Output of a DFT surrogate for materials that may not exist (not simulated directly)

Calculations on Pd₇Se₄(010)/HfN(100) with ML-r²SCAN+rVV10 yield a contact potential of 2.8 eV.
Calculations on Tl₂AgUBr₈ [P2/m] with ML-r²SCAN+U+rVV10 yield a formation energy with spin-orbit coupling of -1.0 eV/atom.